Estimated by a model fitted to DFT

Q: What does ML-predicted HSE06 give for the O–Mg complex (O_i–Mg_Hf) in baddeleyite-type hafnium oxide?
A: The Eb ((Mg_Hf–O_i)^{0} from Mg_Hf^{0} + O_i^{0}, energy cost of separating the pair) is 1.41 eV.